# A fitted model's guesses for materials that may not exist (not calculations)

We ran ML-r2SCAN+rVV10 on a neutral C vacancy in C7H17FeO11 (Immm) (C-rich) and found that its defect formation energy is 0.53 eV.
We ran ML-r²SCAN on La0.52Nb0.36Y0.12O1.86 glass (remark: a learned potential made the glass) and found that its static dielectric constant is 22.9.
When Mg (0001) on top of Hf-terminated orthorhombic perovskite-type SrHfO3 (101) is calculated with ML-r2SCAN+rVV10 with HSE06 band edges, the n-type SBH is 1.57 eV.
When SrMgZnN2 (No. 164) (300 K) is calculated with ML-r²SCAN, the isotopically pure lattice thermal conductivity is 9.0 W m⁻¹ K⁻¹.
We ran ML-r²SCAN on Ta3Pt5 (Cmmm) and found that its ω_p is 3.84 eV.
When Co2Si on Ge(111) is calculated with ML-r2SCAN with HSE06 band edges (remark: this method failed a lab check), the n-type SBH is 0.59 eV.
We ran ML-r²SCAN on (Lu,Sr)O_x-inserted amorphous SiO2/HfO2 (inserted cations: 75% Lu, 25% Sr) (remark: a learned potential made the glass; this method failed a lab check; the HfO2 is largely crystalline) and found that its ΔV_th is -0.497 V.
We ran ML-GGA-PBEsol on ordered Ti0.875Hf0.125N (No. 225) and found that its compression modulus is 298 GPa.
When an YMg6Zn4(20-21) slab (No. 187) is calculated with ML-r²SCAN, the surface energy γ is 0.95 J/m2.
We ran ML-r²SCAN on WSi2O7 (No. 3) and found that its high-frequency dielectric constant ε_∞ is 3.22.
When a neutral boron vacancy defect in Nd2B5 (No. 15) (B-rich conditions) is calculated with ML-r²SCAN, the defect formation energy is 2.07 eV.
When Ca3Mg2Cu2P4 (No. 4) is calculated with ML-r²SCAN, the formation energy from the elements is -0.99 eV per atom.
When Cs2TlIrF6 (Fm-3m) is calculated with ML-r2SCAN+rVV10, the formation energy from the elements is -2.31 eV per atom.
We ran ML-r2SCAN+rVV10 on lanthanum boron oxynitride glass (B/(La+B) = 0.14, N/(N+O) = 0.06) (remark: a learned potential made the glass) and found that its density (d) is 5.98 g/cm^3.
We ran ML-r2SCAN+rVV10 with HSE06 band edges on tetragonal MnAl (001) deposited on rhombohedral Ba3As2O8 (0001) (remark: this method failed a lab check) and found that its n-type SBH is 1.15 eV.
We ran ML-r²SCAN on Mg5CdO6 (No. 12) (remark: without LO-TO splitting) and found that its maximum zone-center phonon frequency (no LO-TO splitting) is 594 cm^-1.
We ran ML-r2SCAN+U on Cs9VIn5Cl20F2 (No. 12) and found that its effective mass of electrons is 1.52 m_e.
We ran ML-r²SCAN on Lu2SF4 (No. 166) and found that its high-frequency dielectric constant ε_∞ is 3.69.
When a Mg2CaZnSe4(102) slab (No. 121) (from the bulk band edges) is calculated with ML-r2SCAN+rVV10, the IP is 6.02 eV.
When HfGe/AlGaN2 (0001) is calculated with ML-r²SCAN, the interface energy per unit area is 0.70 J/m2.
When a Se8F8CoN4Cu2S2(010) slab (No. 14) (from the bulk band edges) is calculated with ML-r2SCAN+rVV10, the IP is 5.82 eV.
When a Rb3(SeH)Se(10-1) slab (No. 14) is calculated with ML-r2SCAN+rVV10, the IP is 3.03 eV.
When hydrogen at an interstitial site in Ag2HgGeTeS3 (No. 8) is calculated with an ML model of the study of a defect (r2SCAN+rVV10, against HSE06's band edges) (remark: further charges may be stable), the defect formation energy E_f (E_F at midgap, most favorable chemical potentials) is 0.92 eV.
When cubic NaI (110) on a hexagonal ZnS (0001)B substrate is calculated with ML-r2SCAN+rVV10 (remark: this method failed a lab check), the W_sep is 0.40 J/m2.